formula, symmetry, system, theory, result
ZrMnGe2, Immm, (103) surface, an ML model of the study of adsorption in HSE06 (starting from r²SCAN's structures), adsorption energy of HCOO by HSE06 -2.72 eV
CsK2InO3(20-1) slab, C2/m, -, ML-RPBE, adsorption energy of H by RPBE -0.13 eV
Rh3InBi2(21-31) slab, P6/mmm, -, ML-RPBE, adsorption energy of H by RPBE -0.38 eV
La2Co2Cu, Immm, (010) surface, ML-RPBE, adsorption energy of O by RPBE -2.07 eV
Ba2Zn5Ge(010) slab, Cmcm, -, an ML model of the study of adsorption in HSE06 (starting from r²SCAN's structures), adsorption energy of H by HSE06 -0.28 eV
MgZn2Se3, Cc, (010) surface, ML-RPBE, adsorption energy of H by RPBE 1.76 eV
Sc2ZrPt(112) slab, Cmcm, -, ML-RPBE, adsorption energy of O by RPBE -3.39 eV
Cu4SrO(001) slab, P4/nmm, -, an ML model of the study of adsorption in HSE06+D4 (starting from r²SCAN's structures), adsorption energy of H2O by HSE06+D4 -0.77 eV
BaTi6Ni3Bi3As2(101) slab, I4/mcm, -, an ML model of the study of adsorption in HSE06 (starting from r²SCAN's structures), adsorption energy of Cl by HSE06 -2.48 eV
BaYCoO4, I4mm, (110) surface, ML-RPBE, adsorption energy of N by RPBE 1.26 eV
La4IrPtAu2, P2/m, (10-1) surface, an ML model of the study of adsorption in HSE06+D4 (starting from r²SCAN's structures), adsorption energy of H by HSE06+D4 -0.68 eV
Cu9Al3Ge(110) slab, P-42m, -, "ML-BEEF-vdW, on RPBE's structures", adsorption energy of CO by BEEF-vdW -0.69 eV
Sc8SbSi7O28(11-1) slab, Cm, -, ML-RPBE, adsorption energy of O by RPBE 1.08 eV
ordered Mg0.75Hg0.25(111) slab, Pm-3m, -, an ML model of the study of adsorption in HSE06+D4 (starting from r²SCAN's structures), adsorption energy of OH by HSE06+D4 -1.59 eV
ScPt6Pb(001) slab, P4/mmm, -, an ML model of the study of adsorption in HSE06 (starting from r²SCAN's structures), adsorption energy of CO by HSE06 -2.04 eV
BaMg2Si2(10-11) slab, P6/mmm, -, ML-r²SCAN, adsorption energy of NH3 by r2SCAN -0.77 eV
HfMoAl6(111) slab, P4/mmm, -, an ML model of the study of adsorption in HSE06+D4 (starting from r²SCAN's structures), adsorption energy of Cl by HSE06+D4 -1.97 eV
Zr3Nb4In(112) slab, P4/mmm, -, ML-RPBE, adsorption energy of CO by RPBE -2.60 eV
NiRh2(110) slab, Immm, -, "ML-BEEF-vdW, on RPBE's structures", adsorption energy of CO by BEEF-vdW -1.76 eV
Mg2Pd8Sb(112) slab, C2/m, -, an ML model of the study of adsorption in HSE06 (starting from r²SCAN's structures), adsorption energy of S by HSE06 -1.30 eV
PrNiGe2(211) slab, I-43m, -, an ML model of the study of adsorption in HSE06 (starting from r²SCAN+rVV10's structures), adsorption energy of H by HSE06 -0.40 eV
CaRu2O6(110) slab, P42/mnm, -, an ML model of the study of adsorption in HSE06 (starting from r²SCAN's structures), adsorption energy of NH2 by HSE06 -0.41 eV
MnTi2C3(01-12) slab, P-3m1, -, an ML model of the study of adsorption in HSE06 (starting from r²SCAN's structures), adsorption energy of N by HSE06 0.01 eV
Sr3Si4, P42/mnm, (311) surface, ML-RPBE, adsorption energy of C by RPBE 2.70 eV